Rough figures, taken from calculations and perturbed at random

Within approximate r2SCAN, interstitial Ge atoms with charge +2 in C (diamond-cubic) is found to have a kinetic barrier to long-range diffusion (in all three dimensions) of 4.95 eV. Within approximate r2SCAN, Ga interstitial with charge +1 in CaF2 (Fm-3m) (fluorite-type) is found to have a migration barrier (in all three dimensions) of 2.07 eV. Within approximate r2SCAN, interstitial germanium diffusion in WSe2 (P63/mmc) (bulk 2H, charge 0, unpaired electrons: 2) (remark: r2SCAN's barrier changed by -0.14 eV from the smaller supercell to the larger, so it may not be converged in the cell's size; If the spin changes on the way, to 0 unpaired electrons, the barrier in r2SCAN could be as low as 0.63 eV; If the spin changes on the way, to 0 unpaired electrons, the barrier in HSE06 could be as low as 0.56 eV) is found to have a kinetic barrier to long-range diffusion (within the (0 0 1) plane) of 0.82 eV. Within approximate r2SCAN, Ga(Ti) diffusing via V(Ti) in rock-salt TiC (remark: The search reached its limit of time before it had tried every likely hop, so a lower path is likelier than usual; In r2SCAN the search met a form with two or more host atoms on other elements' sites, 3.9 eV under the path's top; The C atoms round a vacancy of Ti can bond to each other in many ways, of which a search meets only some) is found to have a migration enthalpy (in all three dimensions) of 7.02 eV. Interstitial Mn carrying total charge +2 in 4H-SiC (unpaired electrons: 5) was studied in approximate HSE06, where its long-range migration barrier (within the (0 0 1) plane) equals 2.27 eV. The +2 state of diffusing Pt interstitials in LaAlO3 (rhombohedral) was studied in approximate r2SCAN, where its migration barrier (in all three dimensions) equals 3.82 eV. Within approximate r2SCAN, Sn migration by the vacancy mechanism in La2O3 (P-3m1) (hexagonal, on La's site, paired with a vacancy of La, charge -2) is found to have a long-range migration barrier (within the (0 0 1) plane) of 1.37 eV. Within approximate r2SCAN, interstitial Au with charge +1 in Si (Fd-3m) (diamond-cubic) is found to have a migration barrier (in all three dimensions) of 0.11 eV. Pt in interstitial configuration in charge state +1 in InGaAs2 (ordered zinc-blende, unpaired electrons: 1) was studied in approximate HSE06 (remark: The search reached its limit of time before it had tried every likely hop, so a lower path is likelier than usual), where its rate-limiting migration barrier (at least along [1 -1 0]) equals 0.79 eV. Nb_Ge + V_Ge complex, q = -3 in GeO2 (rutile) was studied in approximate r2SCAN, where its kinetic barrier to long-range diffusion (along [0 0 1]) equals 4.25 eV. Within approximate HSE06, the Pt interstitial carrying total charge 0 in Al2O3 (R-3c) (corundum) (remark: r2SCAN's barrier changed by +0.32 eV from the smaller supercell to the larger, so it may not be converged in the cell's size) is found to have a migration barrier (in all three dimensions) of 1.02 eV. Within approximate HSE06, Li migration by the interstitial mechanism in Si2N2O (Cmc21) (orthorhombic, charge +1) is found to have a migration barrier (along [0 0 1]) of 0.16 eV. Within approximate HSE06, the +1 state of P on Te moving with a neighbouring V_Te in ZnTe (F-43m) (zinc-blende) is found to have a migration barrier (in all three dimensions) of 2.24 eV. Within approximate r2SCAN, Ti on the Nb site paired with a Nb vacancy in Nb (bcc) is found to have a migration energy (in all three dimensions) of 0.14 eV. Ga atom at an interstitial site in the +1 charge state in WS2 (P63/mmc) (bulk 2H) was studied in approximate r2SCAN (remark: r2SCAN's barrier changed by -0.15 eV from the smaller supercell to the larger, so it may not be converged in the cell's size), where its energy barrier for diffusion (excluding formation) (within the (0 0 1) plane) equals 1.22 eV. Within approximate r2SCAN, Si_i in charge state +2 in zinc-blende CdTe is found to have a kinetic barrier to long-range diffusion (in all three dimensions) of 1.06 eV.